Be2 Ge1 Se4 (Pnma, orthorhombic), Mn_Ge defect; ML-r²SCAN with HSE06 band edges (remark: further charges may be stable); E(0/1-) - E_VBM: 0.89 eV